Hf2Mg2Sc2CN in P-3m1, (0001) surface / ML-DFT-r2SCAN / work function 4.1 eV
Mg₂Zr₂₁Al₂In₉(001) slab in C2/m / ML-DFT-r2SCAN / work function 3.8 eV
TiIrBe2 in Fm-3m, (111) surface / ML-DFT-r2SCAN / work function 3.6 eV
CaLuGe₂(101̄) slab in P2₁/m / ML-DFT-r2SCAN / work function 2.6 eV